Surrogate-model predictions

At the ML-predicted HSE06 level, a vanadium-for-C substitution adjacent to Be in an interstitial position in 4H-SiC [P6_3mc] (remark: shallow levels aren't counted) shows a (2+/3+) defect level above the top of the valence band of 0.76 eV.
At the estimated HSE06 level, Ba on Hf's site next to a vacancy of Hf in monoclinic HfO2 [P21/c] shows an E_bind for Ba_Hf^2- + Vac_Hf^0 -> (Ba_Hf–Vac_Hf)^2- (energy cost of separating the pair) of 2.23 eV.